At the ML-r2SCAN meta-GGA level, Be₃Zn in contact with amorphous Al₂O₃, interfacial oxygen 7 nm⁻² (remark: a learned potential made the glass; this method failed a lab check) shows an effective work function of 3.76 eV.
According to ML-r2SCAN meta-GGA, largely disordered Re₃Y in contact with amorphous Al₂O₃ (remark: a learned potential made the glass; this method failed a lab check) has an effective work function of 3.57 eV.
According to ML-r2SCAN meta-GGA, largely disordered Pb₃Ru in contact with amorphous Al₂O₃, interfacial oxygen 2 nm⁻² (remark: a learned potential made the glass; this method failed a lab check) has an effective work function of 4.38 eV.
According to ML-r2SCAN meta-GGA, crystalline Cu₃Ni in contact with amorphous HfO₂ (remark: a learned potential made the glass; this method failed a lab check) has an effective work function of 4.50 eV.
According to ML-r2SCAN meta-GGA, GaW on amorphous HfO2 (remark: a learned potential made the glass; this method failed a lab check) has an effective work function of 3.94 eV.
According to ML-r2SCAN meta-GGA, Al3V on amorphous ZrO2 with 7 O/nm² between them (remark: a learned potential made the glass; this method failed a lab check) has an effective work function of 3.62 eV.
At the ML-r2SCAN meta-GGA level, crystalline W₃Os in contact with amorphous ZrO₂, interfacial oxygen 4.5 nm⁻² (remark: a learned potential made the glass; this method failed a lab check) shows an effective work function of 4.44 eV.
According to ML-r2SCAN meta-GGA, crystalline VTiN₂ in contact with amorphous HfO₂, interfacial oxygen 2 nm⁻² (remark: a learned potential made the glass; this method failed a lab check) has an effective work function of 4.72 eV.
At the ML-r2SCAN meta-GGA level, Sc3Sr on amorphous HfO2 (remark: a learned potential made the glass; this method failed a lab check) shows an effective work function of 3.23 eV.
According to ML-r2SCAN meta-GGA, BeNi in contact with amorphous HfO₂ (remark: a learned potential made the glass; this method failed a lab check) has an effective work function of 3.83 eV.
According to ML-r2SCAN meta-GGA, crystalline Ag₃Nb in contact with amorphous HfO₂ (remark: a learned potential made the glass; this method failed a lab check) has an effective work function of 3.98 eV.
At the ML-r2SCAN meta-GGA level, largely disordered LuZr on amorphous Al2O3 with 7 O/nm² between them (remark: a learned potential made the glass; this method failed a lab check) shows an effective work function of 3.16 eV.